Crystal; Functional; Remark; Static dielectric constant
a-Se-Te-Ge-Sn (31 at.% Te, 13 at.% Ge and 5 at.% Sn, balance Se); ML-r2SCAN; a learned potential made the glass; 15.8
amorphous Nb33Co27Zr22B18 oxide; ML-r2SCAN; a learned potential made the glass; 17.0
amorphous Ta80Zr20 oxide; ML-r2SCAN; a learned potential made the glass; 19.7
a-Bi-Se-Ag (40 at.% Se and 12 at.% Ag, balance Bi); ML-r2SCAN; a learned potential made the glass; 32.9
amorphous aluminum silicon zinc oxide (Al0.55Si0.38Zn0.07O1.655); ML-r2SCAN; a learned potential made the glass; 6.68
amorphous La58Al42 oxynitride with 32% N; ML-r2SCAN; a learned potential made the glass; 21.4
amorphous tellurium germanium indium oxide (Te0.55Ge0.38In0.07O1.965); ML-r2SCAN; a learned potential made the glass; 14.2
amorphous tantalum lead oxide (Ta0.57Pb0.43O1.855); ML-r2SCAN; a learned potential made the glass; 21.3
a-La17.6Si13.9W5.1O50.7N12.7; ML-r2SCAN; a learned potential made the glass; 16.5
amorphous zinc indium gallium phosphorus oxide (Zn0.35In0.32Ga0.19P0.14O1.465); ML-r2SCAN; a learned potential made the glass; 12.3
amorphous In71Ga25Mg4 oxide; ML-r2SCAN; a learned potential made the glass; 15.0
a-SiN0.389 (2.525 g/cm3); ML-r2SCAN; a learned potential made the glass; 14.7
amorphous hafnium niobium titanium oxide (Hf0.57Nb0.24Ti0.19O2.12); ML-r2SCAN; a learned potential made the glass; 21.5
amorphous niobium titanium tantalum oxide (Nb0.36Ti0.35Ta0.29O2.325); ML-r2SCAN; a learned potential made the glass; 24.3
amorphous silicon boron strontium oxide (Si0.55B0.36Sr0.09O1.73); ML-r2SCAN; a learned potential made the glass; 4.68
amorphous tantalum silicon titanium oxide (Ta0.47Si0.31Ti0.22O2.235); ML-r2SCAN; a learned potential made the glass; 12.9